Estimated by a model fitted to DFT

According to surrogate HSE06 hybrid DFT, the Naᵢ–Al_C pair in carbon (C) in No. 227 has a binding energy (positive if they attract) (Fermi level at the conduction band's bottom) of 1.3 eV.